Estimated by a model fitted to DFT

orthorhombic AuSn$_{4}$ (010) with a cubic Pd (111) overlayer by estimated r2SCAN+rVV10 → work of separation 2.9 J m-2
cubic SmRh (100) with a tetragonal MnIr (112) overlayer by estimated r2SCAN+rVV10 → work of separation 4.16 J m-2
CuAu (101)/quartz-type SiO$_{2}$ (0001) interface by estimated r2SCAN+rVV10 (remark: this method failed a lab check: a work of adhesion's change between two substrates) → work of separation 0.38 J m-2
tetragonal YB$_{4}$ (100) with a hexagonal Sr (10$\bar{1}$0) overlayer by estimated r2SCAN+rVV10 → work of separation 2.28 J m-2
cubic HfC (100) with a tetragonal TiGa$_{3}$ (001) overlayer by estimated r2SCAN+rVV10 → work of separation 2.2 J m-2
cubic TbHg (110) with a tetragonal CrO$_{2}$ (110) overlayer by estimated r2SCAN+rVV10 → work of separation 3.59 J m-2
orthorhombic Nb$_{3}$B$_{4}$ (101) with a cubic TbHg (110) overlayer by estimated r2SCAN+rVV10 → work of separation 3.15 J m-2
hexagonal CdS (10$\bar{1}$0) with a cubic Ac (111) overlayer by estimated r2SCAN+rVV10 (remark: this method failed a lab check: work of separation) → work of separation 1.56 J m-2
La (111)/ZrSi$_{2}$ (001) interface by estimated r2SCAN+rVV10 (remark: this method has passed no lab check, and failed one on pairs that react) → work of separation 2.5 J m-2
Co (0001)/SnO2-ended BaSnO$_{3}$ (001) interface by estimated r2SCAN+rVV10 (remark: this method failed a lab check: a work of adhesion's change between two substrates) → work of separation 1.96 J m-2
orthorhombic Ba$_{2}$ZnSb$_{2}$ (010) with a TiSi$_{2}$ (010) (Cmcm) overlayer by estimated r2SCAN+rVV10 (remark: this method failed a lab check: work of separation) → work of separation 1.1 J m-2
P4/mmm TiAl(001) on Fd-3m Si(110) by estimated r2SCAN+rVV10 (remark: this method failed a lab check: work of separation) → work of separation 4.37 J m-2